Properties predicted by machine learning for possibly hypothetical materials (not calculations).

MgTiPd2Cu2Al2 (P-4m2) by ML-r²SCAN → estimated band gap 0.00 eV
AgGa4P3Se2 (P2) by ML-r2SCAN+rVV10 → mean lattice thermal conductivity with one isotope of each element at 300 K by the Boltzmann equation in r2SCAN 3.01 W/(m K)
Hf2SiBiTe2 (P-4m2) by ML-r²SCAN → energy of formation -0.63 eV/atom
ZrIr2/α-Ga2O3(0001) Schottky contact by ML-r²SCAN → interface energy -0.42 J/m²
β-(Al0.625Ga0.375)2O3/β-Al0.5In0.5GaO3 heterojunction, pseudomorphic on β-Al0.5Ga1.5O3(−201) by an ML model of a dielectric-dependent hybrid + SOC (remark: this method failed a lab check) → hole barrier from the first layer into the second -0.73 eV
ZrTiAs (Pnma), (210) face by an ML model of the study of adsorption in HSE06 (starting from r2SCAN's structures) → adsorption energy of OH by HSE06 -2.40 eV
MoSi2N4 monolayer supported on Ir(100) by ML-r2SCAN+rVV10 with HSE06 band edges (remark: this method failed a lab check) → electron barrier 1.28 eV
Hf12Al8Si2Ag3Ir5 (Cmmm) by ML-PBEsol → bulk modulus 152 GPa
Cu3Au(111) (Pm-3m)/Ba3TiS5(001) (I4/mcm) by ML-r2SCAN+rVV10 (remark: this method failed a lab check) → work of separation 0.95 J/m²
Sr10(AsO4)6S (P-3) by ML-r²SCAN → electronic permittivity 3.06
amorphous Ti56La18Fe15Ni11 oxide by ML-r²SCAN (remark: a learned potential made the glass) → static dielectric constant 25.0
Sc2TeS2 (R-3m), Cl_S, Δμ at the growth limit of lowest defect ΔHf by ML-r2SCAN+rVV10 with HSE06 band edges (remark: further charges may be stable) → formation energy with Fermi level in mid gap -0.01 eV
WN(10-10) (P-6m2)/RhSi(100) (P213) by ML-r2SCAN+rVV10 (remark: this method failed a lab check) → work of separation 1.62 J/m²
RbSb2(PO4)(PoO4)2 (P-1) by ML-r²SCAN → mean electron mass 1.19 m_e
amorphous Al2O3/B2O3-doped SiO2 (10.8 mol% Al2O3 and 9.6 mol% B2O3) by ML-r²SCAN (remark: a learned potential made the glass) → static dielectric constant 4.12
CdZnTe2(100) (P-4m2) [zincblende (110)]/AgCuS(010) (Cmcm) by ML-r2SCAN+rVV10 (remark: this method failed a lab check) → work of separation 0.51 J/m²